# Learned estimates of DFT results (not calculations)

With ML-r²SCAN, we obtain for cerium iron antimonide (Ce₃Fe₃Sb₈) [Immm] a single-crystal elastic constant C66 of 40.2 GPa.